Learned estimates of DFT results (not simulated directly)

| Crystal | Symmetry | Case | Functional | Remark | Result |
|---|---|---|---|---|---|
| LiPuOTe | P21/m | (001) surface | ML-DFT-r2SCAN | - | ionization potential 3.61 eV |
| Mn2CrCoSiRh2 | C2 | (001) surface | ML-DFT-r2SCAN | - | electron work function 4.27 eV |
| MgNi2(FeO4)2Cl2 | P-1 | - | ML-r²SCAN+U | - | compression modulus 75 GPa |
| bilayer HfS2Cl2 | - | - | ML-r²SCAN+rVV10 | this method failed a lab check | work of adhesion (W_ad) 0.225 J m-2 |
| NiPdGe | P4/nmm | - | ML-DFT-r2SCAN | - | average linear thermal expansion coefficient at 300 K 12.3 10⁻⁶/K |
| Sc5Cu4Ga6 | Immm | - | ML-DFT-r2SCAN | - | ω_p 3.03 eV |
| PbBiZrNbS7 | P41 | - | ML-r²SCANh | without LO-TO splitting | top zone-centre optical mode 387 1/cm |
| CrHfNbO6 | P42nm | - | ML-r²SCAN+U | without LO-TO splitting | top zone-centre optical mode 826 1/cm |